# Output of a DFT surrogate

* CdSe(110) [F-43m] with a BaMgF4(010) [Cmc2_1] overlayer: ML-r²SCAN+rVV10 with HSE06 band edges valence band offset of the film with respect to the substrate -4.5 eV
* Ca2Sn(001) [Pnma] with a RuSi(110) [P2_13] overlayer: ML-r²SCAN+rVV10 with HSE06 band edges valence band offset of the film with respect to the substrate -0.3 eV